Estimates from a network trained on simulations for possibly hypothetical materials (not simulated directly).

Calculations on Rh2Mo3O12 [No. 15] (absolute temperature 300 K) with ML-r2SCAN+U yield a phonon thermal conductivity of the isotopically pure crystal of 3.03 W m⁻¹ K⁻¹.
With ML-r2SCAN meta-GGA, we obtain for AgGeSiP3 [No. 9] (temperature: 300) a r2SCAN-BTE orientationally averaged lattice thermal conductivity at 300 K in the isotopically pure limit of 7.5 W m⁻¹ K⁻¹.
Calculations on Cs8Fe3CuO10 [No. 122] (absolute temperature 300 K) with ML-r2SCAN+U yield a phonon thermal conductivity of the isotopically pure crystal of 0.66 W m⁻¹ K⁻¹.
With ML-r2SCAN+rVV10, we obtain for Y3BiSe6 [No. 148] (absolute temperature 300 K) a phonon thermal conductivity of the isotopically pure crystal of 2.12 W m⁻¹ K⁻¹.
Calculations on Rb3Y2PuSe6 [C2/m] with ML-r2SCAN+rVV10 yield a r2SCAN-BTE orientationally averaged lattice thermal conductivity at 300 K in the isotopically pure limit of 2.51 W m⁻¹ K⁻¹.
With ML-r2SCAN meta-GGA, we obtain for CdBe2Cl6 [No. 122] a r2SCAN-BTE orientationally averaged lattice thermal conductivity at 300 K in the isotopically pure limit of 0.65 W m⁻¹ K⁻¹.
With ML-r2SCAN+rVV10, we obtain for Cs2LiGe3Sb [No. 198] (absolute temperature 300 K) a phonon thermal conductivity of the isotopically pure crystal of 0.39 W m⁻¹ K⁻¹.
With ML-r2SCAN meta-GGA, we obtain for Lu2Al3HgO7 [No. 1] a r2SCAN-BTE orientationally averaged lattice thermal conductivity at 300 K in the isotopically pure limit of 6.7 W m⁻¹ K⁻¹.
Calculations on Mg3SbAs [No. 164] (temperature: 300) with ML-r2SCAN meta-GGA yield a r2SCAN-BTE orientationally averaged lattice thermal conductivity at 300 K in the isotopically pure limit of 1.50 W m⁻¹ K⁻¹.
Calculations on MgFeF5 [No. 14] (absolute temperature 300 K) with ML-r2SCAN+U yield a phonon thermal conductivity of the isotopically pure crystal of 3.4 W m⁻¹ K⁻¹.
Calculations on Al2SiO5 [No. 136] with ML-r2SCAN meta-GGA yield a r2SCAN-BTE orientationally averaged lattice thermal conductivity at 300 K in the isotopically pure limit of 23.1 W m⁻¹ K⁻¹.
With ML-r2SCAN+rVV10, we obtain for Os3As2S4 [P21] (temperature: 300) a r2SCAN-BTE orientationally averaged lattice thermal conductivity at 300 K in the isotopically pure limit of 27.4 W m⁻¹ K⁻¹.
With ML-r2SCAN+rVV10, we obtain for Al2SeTe2 [No. 109] (absolute temperature 300 K) a phonon thermal conductivity of the isotopically pure crystal of 2.26 W m⁻¹ K⁻¹.
Calculations on As2P [No. 12] (absolute temperature 300 K) with ML-r2SCAN+rVV10 yield a phonon thermal conductivity of the isotopically pure crystal of 13.7 W m⁻¹ K⁻¹.
With ML-r2SCAN+rVV10, we obtain for W3Te4Se2 [No. 15] (temperature: 300) a r2SCAN-BTE orientationally averaged lattice thermal conductivity at 300 K in the isotopically pure limit of 18.6 W m⁻¹ K⁻¹.
With ML-r2SCAN+U, we obtain for BaLa5Cr5TiO18 [No. 143] (absolute temperature 300 K) a phonon thermal conductivity of the isotopically pure crystal of 4.0 W m⁻¹ K⁻¹.